Output of a DFT surrogate for real and hypothetical materials

ML-r²SCAN gives TaIr on CdTe(001) an interface energy of 1.28 J/m².
ML-r²SCAN predicts that Rh3Se8 on GaN(10-10) has an interface energy of 1.67 J/m².
ML-r²SCAN predicts that ScGe on H-terminated diamond(110) has an interface energy of 0.31 J/m².
ML-r²SCAN predicts that a RhTe/AlSb (110) stack has an interface energy of -0.11 J/m².